Rough figures, taken from calculations and perturbed at random

Task: estimate the approximate HSE06 result for the V_N defect and an interstitial H atom on neighbouring sites in h-BN [P63/mmc].
Answer: binding energy (positive if they attract) (v_N(+1) + H_i(+1) → v_N–H_i(+2)) 0.09 eV

Q: What does approximate HSE06 give for Lu substituting for Hf as a nearest neighbour of Zr on the Hf sublattice in monoclinic HfO2?
A: The binding energy for Lu_Hf(+1) + Zr_Hf(0) → Lu_Hf–Zr_Hf(+1) is 0.02 eV.

Q: What does approximate HSE06 give for Bi replacing a Si atom next to a Te atom occupying a Si site in diamond cubic Si?
A: The stabilization energy of the pair in Bi_Si(0) + Te_Si(0) → Bi_Si–Te_Si(0) is 0.37 eV.

Task: estimate the approximate HSE06 result for aluminum replacing a tin atom next to gallium on the tin site in rutile SnO2.
Answer: binding energy when E_F lies at mid-gap -0.56 eV

Q: What does approximate HSE06 give for Si on the Ge sublattice and substitutional Al on the Ge site on neighbouring sites in germanium?
A: The pair binding energy at total charge -1 is -0.07 eV.

Q: What does approximate HSE06 give for F at an O site beside C on the O site in cubic In2O3 (remark: the host may rearrange around C_O–F_O(+5); C_O–F_O(+5) may not be converged; the host may rearrange around C_O(+4))?
A: The energy released by the reaction C_O(+4) + F_O(+1) → C_O–F_O(+5) is -1.65 eV.

Task: estimate the approximate HSE06 result for a nearest-neighbor pair of a H interstitial and Mg replacing an Al atom in α-Al2O3.
Answer: pair binding energy (Mg_Al(-1) + H_i(-1) → Mg_Al–H_i(-2)) -0.07 eV

Q: What does approximate HSE06 give for As on Ge's site next to As on Ge's site in rutile GeO2?
A: The defect-pair binding energy for As_Ge(-1) + As_Ge(+1) → As_Ge–As_Ge(0) is 0.9 eV.

Task: estimate the approximate HSE06 result for Mg substituting for Ti next to a H interstitial in tetragonal SrTiO3 (remark: sensitive to the host's soft mode; the perfect host can distort, which the reference lacks).
Answer: binding energy (Fermi level at the conduction band's bottom) 0.19 eV

Q: What does approximate HSE06 give for a complex of Ga substituting for Hf and a W atom occupying a Hf site in HfZrO4 [Pc] (an ordered alloy) (remark: a level of Ga_Hf–W_Hf may be missing)?
A: The pair binding energy at total charge +1 is 0.65 eV.

Q: What does approximate HSE06 give for the Ca_La-H_i complex in rhombohedral LaAlO3?
A: The complex binding energy, Ca_La(-1) + H_i(+1) → Ca_La–H_i(0) is 0.68 eV.

Q: What does approximate HSE06 give for Ca on Ga's site next to interstitial Li in wurtzite GaN?
A: The binding energy, neutral complex from neutral partners is 3.03 eV.